## orthorhombic Sc$_2$GaGe (No. 38), (001) facet
ML-RPBE results
DFT-RPBE adsorption energy E$_{ads}$ of N: -0.72 eV

## orthorhombic HfTa$_3$Ni$_2$ (No. 42), (101) facet
ML-DFT (r2SCAN) results
ΔE_O* (r2SCAN): -3.06 eV

## rhombohedral Hf$_3$O (No. 167), (11$\bar{2}$0) facet
an ML model of the study of adsorption in HSE06+D4 (starting from r2SCAN's structures) results
energy change on oxygen adsorption using the HSE06 hybrid functional with Grimme's D4 dispersion: -3.45 eV

## cubic ordered CdSe$_{1.75}$S$_{0.25}$ (No. 205), (100) facet
ML-RPBE results
DFT-RPBE adsorption energy E$_{ads}$ of H: 0.48 eV

## Pd7Sc2Nb12W8Se8S32 (Pmmn), (113) surface
ML-DFT (r2SCAN) results
NH$_3$ adsorption energy (r2SCAN): -1.49 eV

## orthorhombic RhRu$_2$Au$_3$Mg$_4$ (No. 38), (001) facet
ML-DFT (r2SCAN) results
ΔE_F* (r2SCAN): -1.11 eV

## orthorhombic V$_6$SbN$_4$ (No. 63), (112) facet
ML-RPBE results
DFT-RPBE adsorption energy E$_{ads}$ of H: -0.68 eV

## monoclinic TiSnO$_4$ (No. 10), (10$\bar{1}$) facet
an ML model of the study of adsorption in HSE06+D4 (starting from r2SCAN's structures) results
adsorption energy E$_{ads}$ of H$_2$O calculated using HSE06 with the D4 dispersion correction: -1.25 eV

## hexagonal ZrSb (No. 187), (10$\bar{1}$1) facet
ML-RPBE results
DFT-RPBE adsorption energy E$_{ads}$ of C: 2.25 eV

## cubic Ni$_2$ScMg$_4$ (No. 227), (111) facet
an ML model of the study of adsorption in HSE06 (starting from r2SCAN's structures) results
ΔE$_{ads}$(OH) at the HSE06 level: -2.10 eV

## hexagonal LuAuSi (No. 187), (11$\bar{2}$6) facet
ML-RPBE results
RPBE adsorption energy of CO: -0.97 eV

## CePtSi (Pnma), (210) surface
ML-DFT (r2SCAN) results
ΔE_S* (r2SCAN): -2.43 eV